Surrogate-model predictions

Crystal  Theory  Remark  Work of separation [J/m²]
NbP(001)/ZnIn₂Te₄(100) stack  surrogate r2SCAN+rVV10  this method failed a lab check: work of separation  1.79
Cd(0001) on top of Si-ended La₂SiO₅(010) (X1 oxyorthosilicate structure)  surrogate r2SCAN+rVV10  this method failed a lab check: a work of adhesion's change between two substrates  0.43
TiN(100)/NiSi(001) stack  surrogate r2SCAN+rVV10  -  1.73
PtSe₂(0001)/Cs₂TeBr₆(111) stack  surrogate r2SCAN+rVV10  this method failed a lab check: work of separation  0.28